# Machine-learning estimates (not first-principles results)

Crystal  Space group  Functional  ΔH_f [eV/atom]
Cu3B7O13  F-43c  ML-r2SCAN+U  -2.16